Machine-learning estimates, not calculations

monoclinic hafnium oxide (P21/c), Li–Ni defect pair (Li_i–Ni_i); ML-predicted hybrid DFT (HSE06) (remark: shallow levels aren't counted); (2+/+) level relative to the valence band maximum 2.98 eV